Learned estimates of DFT results for real and hypothetical materials (not first-principles results).

With ML-r²SCAN+rVV10, we obtain for melt-quenched amorphous arsenic-antimony-tellurium-selenium (36 at.% As, 28 at.% Sb, 32 at.% Te and 4 at.% Se) (remark: a learned potential made the glass) a formation energy relative to the pure elements of 0.07 eV atom⁻¹.